Q: What does ML-r2SCAN with HSE06's shift give for amorphous Hf₀.₈₆La₀.₀₈Si₀.₀₆O₁.₉₆ (remark: a learned potential made the glass; this method failed a lab check)?
A: The estimated Tauc gap is 5.57 eV.